Estimates, from a fitted model

# ML-estimated bandgap [electron-volts]; ML-estimated formation enthalpy per atom [eV atom⁻¹]; ML-estimated average atomic volume [Å³/atom]
Fe0.5Y1.5O3 2.9 -3.38 13.30
tetragonal CaGe2P2 [P4_2mc, tetragonal] 1.1 -0.55 21.2
CsTi0.04Ni0.96I3 1.3 -0.91 37.0
K6Ca0.02Cd0.98Te4 2.5 -1.11 39.7
Ag2ZnSiSe4 2.4 -0.48 23.7
Er2Rb3Br9 5.0 -2.15 35.0
Al0.9Ga0.1As0.559Sb0.441 1.6 -0.42 25.3
KPrCl4 6.2 -2.58 28.0